Neither calculated nor measured, every value below is a machine-learned model's estimate of what the named method would find. Some random noise has been added.

The ML-HSE06 value of the complex binding energy (sum of the two neutral formation energies minus that of the neutral pair) for the 1NN complex of the F-on-Se substitution with substitutional Si on the Mo site in monolayer MoSe2 is 2.3 eV.
In the ML-HSE06 description of the Fe interstitial immediately neighbouring Pt on the In sublattice in bixbyite In2O3, the binding energy (energy released when two neutral defects form a neutral pair) is 0.0 eV.
The pair binding energy that ML-HSE06 assigns to Br on the Sb sublattice and Mn at an interstitial site in adjacent positions in the GaSb lattice (remark: all defects neutral) is 1.2 eV.
For a system consisting of a complex of an adsorbed Mo atom and N at a site normally held by S at nearest-neighbour separation in monolayer WS2, the ML-HSE06 association energy (energy released on pairing, with all species neutral) is 2.3 eV.
Method: ML-HSE06; property: defect binding energy (pair and separate parts all uncharged, positive means bound); structure: a single vanadium atom replacing Ga and substitutional Al on the Ga site side by side in GaAs (F-43m); value: 0.24 eV.
The ML-HSE06 number for the binding energy (energy released when two neutral defects form a neutral pair) of the nearest-neighbour configuration of substitutional Ag on the Cu site and a single Zn interstitial in cuprite Cu2O is 0.8 eV.
Next is Cu2O with a vacancy on the Cu sublattice sitting right next to Au occupying one Cu site, where ML-HSE06 puts the neutral-pair binding energy (positive when the pair is more stable than its separate neutral parts) at about 0.1 eV.
Turning to a single Al interstitial with N on the F sublattice as its nearest neighbour in CaF2 (Fm-3m) (remark: all defects neutral), the ML-HSE06 defect-pair binding energy amounts to about 6.4 eV.
Evaluating the defect-pair binding energy for a single Fe adatom paired with the Hf_W substitutional defect at nearest-neighbour distance in monolayer WS2 (remark: all defects neutral) with ML-HSE06 gives 2.0 eV.
Evaluating the pair binding energy for a single Sr atom replacing Zn directly beside the Ag interstitial in ZnS (F-43m) (remark: all defects neutral) with ML-HSE06 gives about 0.63 eV.
The ML-HSE06 prediction for the neutral binding energy (referenced to the two isolated neutral defects, positive if pairing is favoured) of the N-on-S substitution in the first coordination shell of W at a site normally held by Mo in monolayer MoS2 is about 0.9 eV.
This section concerns a vacancy on the O sublattice adjacent to interstitial Fe in CeO2, whose binding energy (cost of moving the two defects far apart, all species neutral) in ML-HSE06 is 1.94 eV.
Property: binding energy (energy released when two neutral defects form a neutral pair); system: an extra Na atom between lattice sites in the first coordination shell of an extra H atom between lattice sites in zinc-blende GaP; ML-HSE06 value: 1.0 eV.
For the Y_Zn substitutional defect and Al at an interstitial site in adjacent positions in the zinc-blende ZnS lattice, the binding energy (separated minus paired, all defects neutral) expected from ML-HSE06 is about 0.74 eV.
